Values estimated by a neural network (not simulated directly).

Crystal  Functional  Remark  Static dielectric constant ε0
amorphous In₀.₄₅Zn₀.₃₇Sn₀.₁₈O₁.₄₀₅  ML-DFT-r2SCAN  a learned potential made the glass  15.2